# ML estimates (not simulated directly)

## orthorhombic InGaN2 (100) [wurtzite (11-20)] deposited on cubic PbS (110)
ML-r2SCAN+rVV10 results
remark: this method failed a lab check
work of separation (WoS): 1.1 J m⁻²

## Au1 Bi1 Li1 [R-3m]
ML-r2SCAN results
intraband plasma frequency: 5.4 eV

## SmNbRu2 [Fm-3m]
ML-r2SCAN results
orientation-averaged linear expansion coefficient α(300 K): 8 10⁻⁶/K

## Sb (0001)/ML Bi2Se3 junction
ML-r2SCAN+rVV10 results
unrelaxed work of separation W_sep: 0.3 J m⁻²

## C2H3CuN4Se(100) [P2_1/c], from the bulk band edges
ML-r2SCAN+rVV10 results
valence band maximum below the vacuum level: 4.1 eV

## Al1 Na3 O3 [C2/m]
ML-GW (G0W0@r2SCAN) results
estimated bandgap: 6.2 eV

## C10H16N2S4 [C2/c]
ML-r2SCAN+rVV10 results
electron effective mass: 3 m0

## MnRu3 [Pm-3m], (111) surface
an ML model of the study of adsorption in HSE06+D4 (starting from r2SCAN+rVV10's structures) results
E_ads of CO (HSE06+D4): -2.2 eV

## LaNiAlN [P4/nmm], (001) surface
ML-RPBE results
E_ad of O using RPBE: -0.9 eV

## Cu1 Ga1 Mn1 Se3 [Cm]
ML-r2SCAN results
remark: without LO-TO splitting
highest phonon wavenumber at q = 0 (without LO–TO splitting): 261 cm^-1

## Hg1 Ni2 Se1 Sn1 Te3 [Cm]
ML-r2SCAN results
estimated bandgap: 0.0 eV

## Mo [Im-3m], dilute Nb solute
ML-r2SCAN results
ΔH_sol (elemental solute reference): -0.5 eV

## As1 Cu1 Ge2 Te2(0001) [R3], from the bulk band edges
ML-HSE06 results
valence band maximum below the vacuum level: 4.8 eV

## non-crystalline Si0.8Mg0.16Y0.04O0.93N0.59
an ML model of a learned potential results
density (d): 2.8 g/cm3

## Rb1 S2 Tl1 [I-42d]
ML-r2SCAN results
shear modulus of elasticity: 9 GPa

## Pt2Te3 on SiGe(001)
ML-r2SCAN results
interfacial energy per unit area (γ_int): 0.3 J m⁻²

## Co3Nb on amorphous HfSiO4 with 2 O/nm² between them
ML-r2SCAN results
remark: a learned potential made the glass; this method failed a lab check
WF_eff: 4.5 eV

## In0.1875Al0.3125Ga0.5As0.375P0.625–MgSSe (18.75% Se) heterointerface, pseudomorphic on Si0.1875Ge0.8125(001)
ML-HSE06+SOC results
remark: this method failed a lab check
conduction band offset ΔE_c (positive if lower in In0.1875Al0.3125Ga0.5As0.375P0.625): 0.1 eV

## Ge1 Mn2 Ni1 [P4/mmm]
ML-r2SCAN results
intraband plasma frequency: 3.6 eV

## Mg1 Ni1 O8 Ti3(0001) [R-3m]
ML-r2SCAN+U results
surface energy: 0.9 J m⁻²

## GaAlP (43.75% Ga)–In0.0625Al0.6875Ga0.25P heterointerface, pseudomorphic on InP(001)
ML-HSE06+SOC results
remark: this method failed a lab check
conduction band offset ΔE_c (positive if lower in Ga0.4375Al0.5625P): 0.0 eV

## PaCu2Sn2Ge2O2 [P-3m1], (01-11) surface
ML-RPBE results
RPBE adsorption energy of CH3: 0.7 eV

## N2 O1 Zr6 [Pnnm]
ML-r2SCAN results
shear modulus of elasticity: 93 GPa

## Ge7 O30 Rb2 V6 [Cc], temperature: 300
ML-r2SCAN+D4 results
κ_L (avg., isotopically pure, 300 K, r2SCAN-BTE): 1.0 W/(m K)